Calculated results with some random noise added

crystal & system & method & remark & transition level above valence band (+6/+4) [eV] \\
\hline
monoclinic hafnium oxide & substitutional S impurity at the O site & approximate HSE06 hybrid DFT & the host may rearrange around S_O(+6); S_O(+6) may not be converged & 1.02 \\